{"compound": "HfMn₂Sn₂", "space_group": "R3̄m, no. 166", "method": "ML-r2SCAN meta-GGA", "density [g/cm³]": 8.7}
{"compound": "Br₆PtRb₂", "space_group": "Fm3̄m, no. 225", "method": "ML-r2SCAN+rVV10", "density [g/cm³]": 5.1}